Values estimated by a neural network for materials that may not exist (not calculations):

When a B24CuN24(2-1-12) slab (P-31m, no. 162) (from the bulk band edges) is calculated with ML-r2SCAN, the ionization potential is 4.96 eV.
We ran ML-HSE06 on a C9H8O2S(001) slab (P21/c, no. 14) (from the bulk band edges) and found that its ionization potential is 5.92 eV.
When a beryllium oxide(21-30) slab (P63mc, no. 186) (from the bulk band edges) is calculated with ML-r2SCAN, the ionization potential is 7.69 eV.
When a lanthanum fluoride selenide(001) slab (P4/nmm, no. 129) (from the bulk band edges) is calculated with ML-HSE06, the ionization potential is 6.69 eV.
We ran ML-r2SCAN on an O9P3Tb(10-1) slab (P21/m, no. 11) (from the bulk band edges) (remark: 4f levels left out) and found that its ionization potential is 8.48 eV.
When the (-111) surface of PbBiO(AsO4) (P-1) (from the bulk band edges) is calculated with ML-HSE06, the ionization potential is 6.96 eV.
We ran ML-r2SCAN on a H4PdRb2(101) slab (P42/mnm, no. 136) (from the bulk band edges) and found that its ionization potential is 4.44 eV.
We ran ML-HSE06 on an Al2CaO8Ti2(10-11) slab (P-3, no. 147) (from the bulk band edges) and found that its ionization potential is 8.84 eV.
We ran ML-HSE06 on a calcium trisulfide(010) slab (Aea2, no. 41) (from the bulk band edges) and found that its ionization potential is 5.43 eV.
We ran ML-r2SCAN on a tetragonal neodymium vanadate(100) slab (from the bulk band edges) (remark: 4f levels left out) and found that its ionization potential is 7.81 eV.
When the (001) surface of NdZnAsO (P4/nmm) (from the bulk band edges) is calculated with ML-HSE06 (remark: 4f levels left out), the ionization potential is 5.04 eV.
When a CaMo2Se7Zr(001) slab (C2, no. 5) (from the bulk band edges) is calculated with ML-r2SCAN, the ionization potential is 4.72 eV.
When a Fe4O19Sc2Si2Te2(110) slab (P42nm, no. 102) (from the bulk band edges) is calculated with ML-r2SCAN+U, the ionization potential is 7.63 eV.
When the (100) surface of Y3BiO6 (I-4) (from the bulk band edges) is calculated with ML-HSE06, the ionization potential is 4.71 eV.
We ran ML-HSE06 on a palladium(II) selenide(121) slab (P42/m, no. 84) (from the bulk band edges) and found that its ionization potential is 6.12 eV.
When an O6SiTe2(001) slab (P21/c, no. 14) (from the bulk band edges) is calculated with ML-r2SCAN, the ionization potential is 7.03 eV.